# Surrogate-model predictions for known or invented materials

* ZrW [Amm2]: ML-PBEsol + spin-orbit coupling resistivity ρ at 300 K 36.6 micro-ohm cm
* ScZr3N3 [No. 221]: ML-PBEsol resistivity ρ at 300 K 29.8 micro-ohm cm
* Na2SrAg2As2 [R-3m]: ML-r2SCAN resistivity ρ at 300 K 49 micro-ohm cm
* Ga9Ag6Bi4Te3 [R-3m]: ML-PBEsol + spin-orbit coupling resistivity ρ at 300 K 51 micro-ohm cm
* YPd5Co [No. 123]: ML-r2SCAN resistivity ρ at 300 K 10.4 micro-ohm cm
* CaDy3Cu4Ni12B4 [No. 99]: ML-PBEsol resistivity ρ at 300 K 17.6 micro-ohm cm
* Mg4PtSn3 [No. 123]: ML-PBEsol resistivity ρ at 300 K 11.2 micro-ohm cm
* HoURe4 [P4/nmm]: ML-PBEsol + spin-orbit coupling resistivity ρ at 300 K 119 micro-ohm cm
* LuNi2Si2 [No. 139]: ML-r2SCAN resistivity ρ at 300 K 14.7 micro-ohm cm
* MoRhGe [No. 62]: ML-r2SCAN resistivity ρ at 300 K 105 micro-ohm cm
* VC [Pmmn]: ML-r2SCAN resistivity ρ at 300 K 39.4 micro-ohm cm
* Zr4MnPd [P4/mcc]: ML-r2SCAN resistivity ρ at 300 K 139 micro-ohm cm
* Sr2Au3 [Immm]: ML-r2SCAN resistivity ρ at 300 K 17.2 micro-ohm cm
* V3Mn2 [P4/mmm]: ML-PBEsol resistivity ρ at 300 K 14.9 micro-ohm cm
* La3Ga2Si2 [No. 71]: ML-r2SCAN resistivity ρ at 300 K 73 micro-ohm cm
* AgNaTaWO6 [No. 160]: ML-r2SCAN resistivity ρ at 300 K 25.7 micro-ohm cm
* HoNbB2Mo4Ir3 [No. 191]: ML-r2SCAN resistivity ρ at 300 K 75 micro-ohm cm
* Mn3Rh20B6 [No. 225]: ML-PBEsol resistivity ρ at 300 K 44.8 micro-ohm cm
* Zr2Zn [No. 139]: ML-r2SCAN resistivity ρ at 300 K 47 micro-ohm cm
* Ni2PdGe4 [No. 166]: ML-PBEsol + spin-orbit coupling resistivity ρ at 300 K 12.7 micro-ohm cm
* YB5Ir2Pd4 [No. 12]: ML-r2SCAN resistivity ρ at 300 K 44.4 micro-ohm cm
* HfTi5In6 [No. 51]: ML-PBEsol + spin-orbit coupling resistivity ρ at 300 K 53 micro-ohm cm
* YVPd6 [No. 123]: ML-r2SCAN resistivity ρ at 300 K 21.3 micro-ohm cm
* Fe5Al6 [No. 71]: ML-r2SCAN resistivity ρ at 300 K 61 micro-ohm cm
* YTaRu4Ge2 [No. 123]: ML-r2SCAN resistivity ρ at 300 K 28.4 micro-ohm cm
* HoAu [No. 63]: ML-r2SCAN resistivity ρ at 300 K 30.7 micro-ohm cm
* Zr9Al2Si5 [No. 123]: ML-r2SCAN resistivity ρ at 300 K 63 micro-ohm cm
* Ba2Ta5Co3Ni3Mo5 [Pbcm]: ML-r2SCAN resistivity ρ at 300 K 84 micro-ohm cm
* YLu2Sn2C2 [No. 1]: ML-r2SCAN resistivity ρ at 300 K 25.3 micro-ohm cm
* Ca9Mg6Al20Cr20 [No. 140]: ML-r2SCAN resistivity ρ at 300 K 111 micro-ohm cm
* PaPtIn [P-62m]: ML-PBEsol + spin-orbit coupling resistivity ρ at 300 K 100 micro-ohm cm
* CaTaN2 [R-3m]: ML-PBEsol resistivity ρ at 300 K 42.2 micro-ohm cm